Ba2YbRuO6 (space group C2/c) | ML-HSE06 | predicted band-gap energy 2.78 eV
Pd18MoTi4Hf (space group C2/m) | ML-r²SCAN | modulus of rigidity (G) 82 GPa